Ga4Ni5Co2Ge4 (space group R-3m, #166), (01-111) facet by ML-r2SCAN → adsorption energy of OOH by r2SCAN 3.22 eV
Ag5Ta6 (space group P6_3/mmc, #194), (10-11) facet by ML-RPBE → adsorption energy of O by RPBE -2.22 eV